Machine-learning estimates, not calculations

{"formula": "monoclinic HfO2", "case": "C on O's site next to Cu on Hf's site", "xc": "ML-HSE06", "binding energy (positive if they attract) (C_O(+2) + Cu_Hf(-2) → C_O–Cu_Hf(0)) [eV]": 4.15}